Estimates from a network trained on simulations for materials that may not exist.

Formula; Symmetry; Method; Ideal solar cell efficiency for a 0.5 μm thick absorber with direct absorption only [%]
ordered Cs₀.₅Na₀.₅AlH₄; R3̄, rhombohedral; ML-r2SCAN shifted to the HSE06 gap; 0.1
Li₃TaTeSe₃; R3m, rhombohedral; ML-r2SCAN+rVV10 shifted to the HSE06 gap; 1.6
ordered Cs₀.₂₅Li₀.₇₅PbI₀.₅Cl₂.₅; P2₁/m, monoclinic; ML-r2SCAN+rVV10 shifted to the HSE06 gap; 0.1
SrLi2ThI7Cl; Pc; ML-r2SCAN+rVV10 shifted to the HSE06 gap; 0.4
Sr₈PtNd₂O₁₄; C2, monoclinic; ML-r2SCAN shifted to the HSE06 gap; 20.4
ZnAlAsTe; R3m; ML-r2SCAN+rVV10 shifted to the HSE06 gap; 14.2
S24H42As2I2Pd; P-1; ML-r2SCAN+rVV10 shifted to the HSE06 gap; 5.3
Ba6Ni7F26; Immm; ML-r2SCAN+U shifted to the HSE06 gap; 0.0
MnC₂O₆; C2/c, monoclinic; ML-r2SCAN+U shifted to the HSE06 gap; 9.4
KNa₂Y₃F₁₂; I4/mmm, tetragonal; ML-r2SCAN shifted to the HSE06 gap; 0.0
ZnHf₂O₅; P2₁, monoclinic; ML-r2SCAN shifted to the HSE06 gap; 0.0
ZnSb3AsTe4; P1; ML-r2SCAN+rVV10 shifted to the HSE06 gap; 18.5
Mg₂Sn₃O₈; C2/m, monoclinic; ML-r2SCAN shifted to the HSE06 gap; 0.0
Ruddlesden-Popper K₃Zn₂F₇; -; ML-r2SCAN shifted to the HSE06 gap; 0.0
Cs₄MnO₄; I4/m, tetragonal; ML-r2SCAN shifted to the HSE06 gap; 8.8
KNaSrHgSbAs; Pmc2₁, orthorhombic; ML-r2SCAN+rVV10 shifted to the HSE06 gap; 15.4
SbPS3; Pnma; ML-r2SCAN+rVV10 shifted to the HSE06 gap; 19.4
RbPb₂GaBr₆; R3, rhombohedral; ML-r2SCAN+rVV10 shifted to the HSE06 gap; 2.6
C₃₄H₃₅P₃O₂; P1, triclinic; ML-r2SCAN+rVV10 shifted to the HSE06 gap; 0.1
C7H12HgBrN2O7S; P-1; ML-r2SCAN+rVV10 shifted to the HSE06 gap; 0.0
YRhH₂F₈; C2/m, monoclinic; ML-r2SCAN+rVV10 shifted to the HSE06 gap; 0.0
AgSF; C2, monoclinic; ML-r2SCAN shifted to the HSE06 gap; 17.8
Ce₄Cu₃Si₈Pt₃S₂₅; C2/c, monoclinic; ML-r2SCAN shifted to the HSE06 gap; 16.0
AcGeSbO₆; P312, trigonal; ML-r2SCAN shifted to the HSE06 gap; 0.0